Estimated by a model fitted to DFT

ML-hybrid DFT (HSE06) run on molybdenite (molybdenum(IV) sulfide) [P63/mmc], (Sc_Mo–F_S) defect complex finished: binding energy for (F_S-Sc_Mo)^0 formed from F_S^+ + Sc_Mo^- (positive if bound) = 1.43 eV